Predictions of a model fitted to DFT for materials that may not exist (not first-principles results):

[ML-DFT (r2SCAN)] CaMg2Si2 (space group Cm): shear modulus = 39.7 GPa